# A fitted model's guesses for materials that may not exist (not simulated directly)

Bi2O3(−101) covered by Li(110) was studied in ML-r2SCAN+rVV10 with HSE06 band edges, where its electron barrier equals 0.76 eV.
ZnTiO3(10−14) covered by Pd(001) was studied in ML-r2SCAN+rVV10 with HSE06 band edges, where its electron barrier equals 1.86 eV.
Sn(100) on AlN(10−10) (wurtzite structure) was studied in ML-r2SCAN+rVV10 with HSE06 band edges, where its electron barrier equals 2.64 eV.
Ta2O5(100) covered by Zr(0001) was studied in ML-r2SCAN+rVV10 with HSE06 band edges, where its electron barrier equals 0.73 eV.
Within ML-r2SCAN+rVV10 with HSE06 band edges, diamond-type C(001) covered by Al(001) is found to have an electron barrier of 4.37 eV.
YTaO4(010) covered by CuZn(110) was studied in ML-r2SCAN+rVV10 with HSE06 band edges, where its electron barrier equals 1.19 eV.
Within ML-r2SCAN+rVV10 with HSE06 band edges, YPO4(100) covered by W(110) is found to have an electron barrier of 3.44 eV.
Cu3Au(111) on Al2O3(01−12) (corundum structure) was studied in ML-r2SCAN+rVV10 with HSE06 band edges, where its electron barrier equals 4.24 eV.
Within ML-r2SCAN+rVV10 with HSE06 band edges, β-gallia-type Al2O3(100) covered by Rh(111) is found to have an electron barrier of 3.00 eV.
Sr-terminated SrSnO3(010) covered by Zn(0001) was studied in ML-r2SCAN+rVV10 with HSE06 band edges, where its electron barrier equals 0.42 eV.
CaCO3(10−14) covered by Al(111) was studied in ML-r2SCAN+rVV10 with HSE06 band edges, where its electron barrier equals 2.77 eV.
MgTiO3(10−14) covered by TiN(001) was studied in ML-r2SCAN+rVV10 with HSE06 band edges, where its electron barrier equals 0.65 eV.